Q: What does ML-r2SCAN+rVV10 give for V(NH3)2Se4 [P21]?
A: The hole mass is 4 m_e.